Hf3GeO8 (P-43m), Ir on Hf's site by ML-r²SCAN with HSE06 band edges (remark: further charges may be stable) → transition level above valence band (+1/0) 1.55 eV
Sr₆LaAlB₆O₁₈ (R3̄) by ML-DFT-HSE06 → electronic permittivity 2.96
BiNi electrode on hafnium silicate by ML-DFT-r2SCAN (remark: a learned potential made the glass; this method failed a lab check) → effective work function 4.46 eV
Al₂Zn₂PN₅ (Cc), at 300 K by ML-DFT-r2SCAN → isotopically pure lattice thermal conductivity 39 W/(m K)